Within ML-r2SCAN with HSE06 band edges, Si on N's site in Li8N2Se (I41md) (in the growth that favours it most) (remark: further charges may be stable) is found to have a ΔH$_{f}$ (E$_{F}$ = E$_{VBM}$ + E$_{g}$/2) of 4.28 eV.

Within ML-r2SCAN with HSE06 band edges, Zn vacancy in NbVZn4N6 (P-1) (in the growth that favours it most) (remark: further charges may be stable) is found to have a ΔH$_{f}$ (E$_{F}$ = E$_{VBM}$ + E$_{g}$/2) of 3.58 eV.

Within ML-r2SCAN with HSE06 band edges, lithium substituting for zinc in Zn$_{4}$V$_{2}$O$_{9}$ (P2$_{1}$, monoclinic) (growth conditions giving the lowest defect formation energy) (remark: further charges may be stable) is found to have a ΔH$_{f}$ (E$_{F}$ = E$_{VBM}$ + E$_{g}$/2) of 0.55 eV.

Cl on O's site in SnZrO4 (Cmmm) (in the growth that favours it most) was studied in ML-r2SCAN with HSE06 band edges (remark: further charges may be stable), where its ΔH$_{f}$ (E$_{F}$ = E$_{VBM}$ + E$_{g}$/2) equals 1.38 eV.

Within ML-r2SCAN with HSE06 band edges, a hydrogen self-interstitial in BaYHO$_{2}$ (Imma, orthorhombic) (growth conditions giving the lowest defect formation energy) (remark: further charges may be stable) is found to have a ΔH$_{f}$ (E$_{F}$ = E$_{VBM}$ + E$_{g}$/2) of 0.66 eV.

Niobium substituting for magnesium in Mg$_{5}$CdO$_{6}$ (C2/m, monoclinic) (growth conditions giving the lowest defect formation energy) was studied in ML-r2SCAN with HSE06 band edges (remark: further charges may be stable), where its ΔH$_{f}$ (E$_{F}$ = E$_{VBM}$ + E$_{g}$/2) equals 1.65 eV.

Within ML-r2SCAN with HSE06 band edges, O on Se's site in RuMo2Se4 (P-1) (in the growth that favours it most) (remark: further charges may be stable) is found to have a ΔH$_{f}$ (E$_{F}$ = E$_{VBM}$ + E$_{g}$/2) of 0.98 eV.

Within ML-r2SCAN with HSE06 band edges, Si on N's site in IrSi2N3 (Cc) (in the growth that favours it most) (remark: further charges may be stable) is found to have a ΔH$_{f}$ (E$_{F}$ = E$_{VBM}$ + E$_{g}$/2) of 6.59 eV.

Within an ML model of the study of a defect (r2SCAN, against HSE06's band edges), interstitial N in GeSi7 (P-43m) (remark: further charges may be stable) is found to have a defect formation energy (DFE) with E$_{F}$ at the center of the band gap, under defect-favoring growth conditions of 3.42 eV.

Within an ML model of the study of a defect (r2SCAN, against HSE06's band edges, with one trapped carrier's self-interaction removed), Au on Al's site in Al2GeSe (Pna21) (remark: further charges may be stable) is found to have a defect formation energy (DFE) with E$_{F}$ at the center of the band gap, under defect-favoring growth conditions of 2.47 eV.

Within ML-r2SCAN with HSE06 band edges, N on O's site in Ba2GaNbO6 (Fm-3m) (in the growth that favours it most) (remark: further charges may be stable) is found to have a ΔH$_{f}$ (E$_{F}$ = E$_{VBM}$ + E$_{g}$/2) of 1.91 eV.

Bi on Se's site in AgScSe2 (Cm) (in the growth that favours it most) was studied in ML-r2SCAN+rVV10 with HSE06 band edges (remark: further charges may be stable), where its ΔH$_{f}$ (E$_{F}$ = E$_{VBM}$ + E$_{g}$/2) equals 2.00 eV.

A cobalt interstitial defect in alpha-La$_{2}$WO$_{6}$ (growth conditions giving the lowest defect formation energy) was studied in ML-r2SCAN with HSE06 band edges (remark: further charges may be stable), where its ΔH$_{f}$ (E$_{F}$ = E$_{VBM}$ + E$_{g}$/2) equals 0.11 eV.

The gallium vacancy in GaAlSb$_{2}$ (R3m, rhombohedral) (growth conditions giving the lowest defect formation energy) was studied in ML-r2SCAN+rVV10 with HSE06 band edges (remark: further charges may be stable), where its ΔH$_{f}$ (E$_{F}$ = E$_{VBM}$ + E$_{g}$/2) equals 2.01 eV.

Antimony substituting for zirconium in HfZr$_{3}$O$_{8}$ (I-42m, tetragonal) (growth conditions giving the lowest defect formation energy) was studied in ML-r2SCAN with HSE06 band edges (remark: further charges may be stable), where its ΔH$_{f}$ (E$_{F}$ = E$_{VBM}$ + E$_{g}$/2) equals 0.45 eV.

A calcium-on-aluminum antisite in CaAl$_{2}$O$_{4}$ (calcium monoaluminate) (P4$_{1}$22, tetragonal) (growth conditions giving the lowest defect formation energy) was studied in ML-r2SCAN with HSE06 band edges (remark: further charges may be stable), where its ΔH$_{f}$ (E$_{F}$ = E$_{VBM}$ + E$_{g}$/2) equals 1.19 eV.

Within ML-r2SCAN with HSE06 band edges, a titanium-on-gadolinium antisite in Gd$_{2}$Ti$_{4}$O$_{11}$ (C2/c, monoclinic) (growth conditions giving the lowest defect formation energy) (remark: further charges may be stable) is found to have a ΔH$_{f}$ (E$_{F}$ = E$_{VBM}$ + E$_{g}$/2) of -0.07 eV.

Titanium substituting for tantalum in Cs$_{2}$AgTaSe$_{4}$ (Fddd, orthorhombic) (growth conditions giving the lowest defect formation energy) was studied in ML-r2SCAN+rVV10 with HSE06 band edges (remark: further charges may be stable), where its ΔH$_{f}$ (E$_{F}$ = E$_{VBM}$ + E$_{g}$/2) equals -0.03 eV.

Within ML-r2SCAN+rVV10 with HSE06 band edges, the beryllium vacancy in Hg$_{3}$BeS$_{4}$ (P3$_{1}$, trigonal) (growth conditions giving the lowest defect formation energy) (remark: further charges may be stable) is found to have a ΔH$_{f}$ (E$_{F}$ = E$_{VBM}$ + E$_{g}$/2) of 1.28 eV.

A sodium interstitial defect in BaAl$_{2}$Ge$_{2}$O$_{8}$ (C2/c, monoclinic) (growth conditions giving the lowest defect formation energy) was studied in ML-r2SCAN with HSE06 band edges (remark: further charges may be stable), where its ΔH$_{f}$ (E$_{F}$ = E$_{VBM}$ + E$_{g}$/2) equals -0.38 eV.

Aluminum substituting for zinc in Cu$_{2}$ZnSiTe$_{3}$S (Cm, monoclinic) (growth conditions giving the lowest defect formation energy) was studied in ML-r2SCAN with HSE06 band edges (remark: further charges may be stable), where its ΔH$_{f}$ (E$_{F}$ = E$_{VBM}$ + E$_{g}$/2) equals 1.07 eV.

Within ML-r2SCAN+rVV10 with HSE06 band edges, zinc substituting for magnesium in Mg$_{4}$Te$_{3}$S (Pmn2$_{1}$, orthorhombic) (growth conditions giving the lowest defect formation energy) (remark: further charges may be stable) is found to have a ΔH$_{f}$ (E$_{F}$ = E$_{VBM}$ + E$_{g}$/2) of 0.15 eV.

Within ML-r2SCAN with HSE06 band edges, erbium substituting for strontium in Sr$_{3}$(BO$_{3}$)P (P6$_{3}$/mmc, hexagonal) (growth conditions giving the lowest defect formation energy) (remark: further charges may be stable) is found to have a ΔH$_{f}$ (E$_{F}$ = E$_{VBM}$ + E$_{g}$/2) of 0.60 eV.

Iron substituting for rhodium in RhGaTeS (Cc, monoclinic) (growth conditions giving the lowest defect formation energy) was studied in ML-r2SCAN+rVV10 with HSE06 band edges (remark: further charges may be stable), where its ΔH$_{f}$ (E$_{F}$ = E$_{VBM}$ + E$_{g}$/2) equals 0.46 eV.